ML estimates

When Sr2Ni3PtGe4 (space group P-4m2, #115) is calculated with ML-r2SCAN, the Poisson ratio is 0.313.

We ran ML-r2SCAN on La6PtS5 (space group C2/m, #12) and found that its Poisson ratio is 0.291.

We ran ML-r²SCAN+U on La12Mn6O25 (space group C222, #21) and found that its Poisson ratio is 0.309.

We ran ML-r²SCAN+rVV10 on RbZnBr3 (space group Pnma) and found that its Poisson ratio is 0.284.

We ran ML-r2SCAN on Ba2Zn2As2O (space group P63/mmc, #194) and found that its Poisson ratio is 0.241.

We ran ML-r2SCAN on Sb2O2(Te2O5)(TeO3)2 (space group Pc, #7) and found that its Poisson ratio is 0.239.

We ran ML-r2SCAN on La3Ga3Ni (space group Imm2) and found that its Poisson ratio is 0.345.

We ran ML-r2SCAN on LaIrPd4 (space group Cmmm, #65) and found that its Poisson ratio is 0.332.

When MgTl8Cu7F24 (space group C2/m, #12) is calculated with ML-r²SCAN+U, the Poisson ratio is 0.335.

When Ba3Na3SbP2 (space group P-62m, #189) is calculated with ML-r2SCAN, the Poisson ratio is 0.228.

When Hf2GeSi (space group P41, #76) is calculated with ML-r2SCAN, the Poisson ratio is 0.257.

When Ca2MnAl3 (space group P63/mmc, #194) is calculated with ML-r2SCAN, the Poisson ratio is 0.177.

When Mg3InTi2 (space group P4/mmm, #123) is calculated with ML-r2SCAN, the Poisson ratio is 0.240.

We ran ML-r2SCAN on SrZn2Co2SbPt2 (space group Cmmm, #65) and found that its Poisson ratio is 0.321.

When VMn15 (space group Pm-3m) is calculated with ML-r2SCAN, the Poisson ratio is 0.199.

We ran ML-r2SCAN on La2Sc3Al5Si5Pt5 (space group Cmc21, #36) and found that its Poisson ratio is 0.270.